# Values estimated by a neural network

| compound | symmetry | method | bulk modulus B0 [GPa] |
|---|---|---|---|
| HfNi3B2 | P6/mmm | ML-r2SCAN meta-GGA | 248 |
| Sr3GeO5 | I4/mcm | ML-r2SCAN+rVV10 | 91 |
| barium yttrium plutonium oxide BaYPuO6 | P-31c | ML-r2SCAN+U+rVV10 | 82 |
| LaAgSb2O5 | Pca21 | ML-r2SCAN+rVV10 | 58 |
| scandium silver silicide Sc2AgSi2 | P4/mbm | ML-r2SCAN+rVV10 | 108 |
| Sn4As2P | I-42m | ML-r2SCAN+rVV10 | 47.3 |
| TiLa3Si5Sb | Cmcm | ML-r2SCAN meta-GGA | 81 |
| BaRa3Cd2As2O11 | R-3m | ML-r2SCAN meta-GGA | 116 |
| CaSi(PO4)2 | C2/m | ML-r2SCAN meta-GGA | 102 |
| Mg-Pt-In compound MgPt8In2 | Immm | ML-r2SCAN meta-GGA | 194 |
| Mn3B7O13F | P4/mcc | ML-r2SCAN+U | 164 |
| In-Mn-Al compound In2Mn9Al | P4/mmm | ML-r2SCAN meta-GGA | 76 |
| cesium aluminum oxide Cs6Al8O15 | C2/m | ML-DFT-LDA | 64 |
| Ga4N5H3 | P3 | ML-r2SCAN meta-GGA | 68 |
| sodium magnesium beryllium fluoride NaMgBeF5 | C2/c | ML-r2SCAN meta-GGA | 62 |
| barium nickel phosphide Ba3Ni4P6 | P21/m | ML-r2SCAN+rVV10 | 78 |